ML-HSE06 gives orthorhombic Rb3Fe2GaO6 (P222_1, orthorhombic) a birefringence of 0.042.
ML-r²SCAN+rVV10 gives triclinic C18H18N2Ga (P-1, triclinic) an electron density-of-states effective mass of 5.7 mₑ.
ML-r²SCAN+rVV10 gives orthorhombic RbCuBr2 (Cmcm, orthorhombic) (absolute temperature 300 K) a lattice thermal conductivity κL of 0.60 W m-1 K-1.
ML-r²SCAN predicts that monoclinic Ga6Fe30Ni34Te5 (C2/c, monoclinic) has an elastic constant C66 of 66.0 GPa.